crystal & space group & case & functional & result \\
\hline
N$_{15}$Nb$_{6}$Sc$_{7}$ & #12 & - & ML-r²SCAN & ΔE$_{f}$ -1.69 eV per atom \\
Na3SeI & Pnma & (120) surface & ML-r²SCAN+rVV10 & specific surface energy 0.33 J m⁻² \\